Estimates for ideal, clean interfaces

surrogate r²SCAN+rVV10 gives an YZn(110)/CaCd$_{2}$As$_{2}$(10$\bar{1}$1) junction (remark: this method failed a lab check: work of separation) an interface separation energy of 1.65 J m⁻².